Estimates, from a fitted model

For each compound: ML-estimated fundamental gap [electronvolts]; ML-estimated Debye temperature θ_D [K]
Cs0.7Rb0.3PdCl3 2.1 150
CuIn0.8Al0.2Se2 1.2 230
Cs2TiAg2Se4 2.0 160
BaSrGa4O8 4.7 380
ErFe2PO6 [Pnma] 2.8 450
Ni2TaN3 1.2 460
Dy9S4.5Se1.5O7.5 3.7 350
K2CdTe2 2.6 150
Cs2SnBr5.1Cl0.9 3.1 120
LiGeBiS4 1.8 240
ZnHfN1.9P0.1 2.6 410
FeSiAgHgS4 1.7 230
Rb0.08Cs0.92EuF3 2.9 230
BaCu2S4Zn 1.7 290
CaRh3SeCl3O6 2.1 280
La2MgPbO6 3.0 390
Al0.58In0.42P 2.3 390
LuVO3.84Te0.16 1.6 420
K3Ga3Si7S20 3.7 280
SrAl2Ga2S7 3.8 300
C4H4O0.98S0.02Br4 2.6 160
BiPbO2F 2.8 200
K3AgSn3Te8 0.9 140
Ag0.6Li0.4CrO2 2.6 420
Na0.04Li1.96Ga2GeTe6 [No. 9] 1.1 180
Si0.94Ge0.06C [No. 186] 3.0 1100
Ba2ZnTeO6 3.7 380
Si0.6C0.4F4 11.6 250
NaI0.8Li0.2 4.3 170
RbCa2BiS4 1.8 270
GaSe0.36Te0.64 1.6 190
Eu3Tl2Si2S8 2.0 210